| compound | method | remark | work of separation [J/m²] |
|---|---|---|---|
| Lu2CCl2 (2L) | ML-r2SCAN+rVV10 | this method failed a lab check | 0.236 |
| bilayer CdBr | ML-r2SCAN+rVV10 | this method failed a lab check | 0.209 |
| HgBr2 (2L) | ML-r2SCAN+rVV10 | this method failed a lab check | 0.234 |
| NaVF6 (2L) | ML-r2SCAN+rVV10 | this method failed a lab check | 0.263 |
| bilayer AsSe2 | ML-r2SCAN+rVV10 | this method failed a lab check | 0.303 |
| bilayer RuOCl2 | ML-r2SCAN+rVV10 | this method failed a lab check | 0.270 |
| bilayer FeO(OH) | ML-r2SCAN+rVV10 | this method failed a lab check | 0.912 |
| bilayer Nb2MnS6 | ML-r2SCAN+rVV10 | this method failed a lab check | 0.343 |
| bilayer CrTaS4 | ML-r2SCAN+rVV10 | this method failed a lab check | 0.322 |
| bilayer Ta2PtO6 | ML-r2SCAN+rVV10 | this method failed a lab check | 0.457 |
| CrCu2Se4 (2L) | ML-r2SCAN+rVV10 | this method failed a lab check | 0.354 |
| Cu2Ga2Se5 (2L) | ML-r2SCAN+rVV10 | this method failed a lab check | 0.326 |
| ThRhS4 (2L) | ML-r2SCAN+rVV10 | this method failed a lab check | 0.390 |
| AuSe (2L) | ML-r2SCAN+rVV10 | this method failed a lab check | 0.400 |
| bilayer CrSiTe3 | ML-r2SCAN+rVV10 | this method failed a lab check | 0.274 |
| LiPH2O2 (2L) | ML-r2SCAN+rVV10 | this method failed a lab check | 0.153 |
| bilayer ZrTiS4 | ML-r2SCAN+rVV10 | this method failed a lab check | 0.296 |
| FeAsS4 (2L) | ML-r2SCAN+rVV10 | this method failed a lab check | 0.254 |
| PbCoI4 (2L) | ML-r2SCAN+rVV10 | this method failed a lab check | 0.210 |
| MnVS3 (2L) | ML-r2SCAN+rVV10 | this method failed a lab check | 0.383 |
| bilayer Ca2N | ML-r2SCAN+rVV10 | this method failed a lab check | 0.504 |
| 1T-Nb2BSe2 bilayer | ML-r2SCAN+rVV10 | this method failed a lab check | 0.388 |
| Pd(OH)2 (2L) | ML-r2SCAN+rVV10 | this method failed a lab check | 0.729 |
| Al2Se5 (2L) | ML-r2SCAN+rVV10 | this method failed a lab check | 0.269 |
| MnO2H2 (2L) | ML-r2SCAN+rVV10 | this method failed a lab check | 0.568 |
| LaOI (2L) | ML-r2SCAN+rVV10 | this method failed a lab check | 0.257 |
| bilayer PuSeTe | ML-r2SCAN+rVV10 | this method failed a lab check | 0.367 |
| HgAsSe3 (2L) | ML-r2SCAN+rVV10 | this method failed a lab check | 0.293 |
| bilayer VSe2Br2 | ML-r2SCAN+rVV10 | this method failed a lab check | 0.229 |
| CrOBr (2L) | ML-r2SCAN+rVV10 | this method failed a lab check | 0.251 |
| Fe3Te4 (2L) | ML-r2SCAN+rVV10 | this method failed a lab check | 0.386 |
| InOCl (2L) | ML-r2SCAN+rVV10 | this method failed a lab check | 0.211 |